Machine-learning estimates, not calculations

With ML-estimated HSE06, we obtain for Zr on Zn's site next to interstitial Cl in wurtzite ZnO a binding energy (positive if they attract) (Zr_Zn(+2) + Cl_i(+1) → Zr_Zn–Cl_i(+3)) of -0.89 eV. With surrogate r2SCAN, we obtain for Mn atom at an interstitial site with charge +3 in YOF (space group R-3m) (rhombohedral) a long-range migration barrier of 1.93 eV.